Output of a DFT surrogate for real and hypothetical materials (not simulated directly):

Calculations on CoMo4S8 (P3m1) with ML-r2SCAN yield a formation energy from the elements of -0.85 eV/atom.
Calculations on Mg2ZrNi3Sn3 (P4/mnc) with ML-r2SCAN yield a plasma energy ħω_p of 3.31 eV.